Provenance: each value below was estimated by a machine-learned model emulating the named method, and none was calculated or measured. Some random noise has been added.

Note that the surrogate HSE06 neutral-state binding energy for the C_i defect paired with an interstitial O atom at nearest-neighbour distance in zinc-blende BAs is 1.5 eV.
Checked the surrogate HSE06 binding energy for Te occupying one O site immediately neighbouring one H atom in an interstitial position in BeO (remark: all defects neutral) and got about -0.2 eV.
Checked the surrogate HSE06 defect-pair binding energy (all species neutral, positive for attraction) for the Se-on-C substitution directly beside substitutional P on the Si site in 3C-SiC and got 1.3 eV.
Result for a single Zr vacancy and a single Li interstitial in adjacent positions in the Hf0.5Zr0.5O2 in hafnia's polar orthorhombic form, with Hf and Zr in alternate (001) planes lattice, surrogate HSE06 level, binding energy (neutral pair relative to its separate neutral parts, positive if bound): 6.2 eV.
The surrogate HSE06 value of the complex binding energy (sum of the two neutral formation energies minus that of the neutral pair) for the nearest-neighbour configuration of the C_O substitutional defect and Sb at a site normally held by Ti in tetragonal SrTiO3 is 3.0 eV.
Next is the V_B defect in BAs (F-43m) after capturing the W interstitial, where surrogate HSE06 puts the binding energy (cost of moving the two defects far apart, all species neutral) at 3.4 eV.
If you need the binding energy (cost of moving the two defects far apart, all species neutral) for a single Co atom replacing Si adjacent to the Pd interstitial in orthorhombic Si2N2O, surrogate HSE06 gives 5.4 eV.
Evaluating the complex binding energy (sum of the two neutral formation energies minus that of the neutral pair) for a pair of adjacent defects in Si2N2O (Cmc21) comprising substitutional Cu on the N site and an extra S atom between lattice sites with surrogate HSE06 gives about 4.0 eV.
As for interstitial Ag adjacent to a single P atom replacing O in TiO2 (I41/amd) (remark: all defects neutral), the defect-pair binding energy with surrogate HSE06 comes out at about 2.43 eV.
The surrogate HSE06 neutral-state binding energy for the nearest-neighbour pair of Si at a site normally held by O and a single Ti interstitial in θ-Al2O3 is 4.39 eV.
The surrogate HSE06 number for the neutral-pair binding energy (positive when the pair is more stable than its separate neutral parts) of substitutional Te on the As site directly beside interstitial Pt in zinc-blende GaAs is about 0.44 eV.
